Estimated by a model fitted to DFT

monoclinic hafnium(IV) oxide [P21/c, monoclinic], substitutional calcium on the hafnium site neighboring substitutional tellurium on the oxygen site by surrogate HSE06 hybrid DFT => E_b (neutral pair from neutral constituents, > 0 is attractive) 3.45 eV
4H-carborundum, fluorine interstitial neighboring an iron interstitial by ML-estimated HSE06 hybrid DFT => E_b ((F_i–Fe_i)[2+] from F_i[1+] + Fe_i[1+], > 0 is attractive) 0.29 eV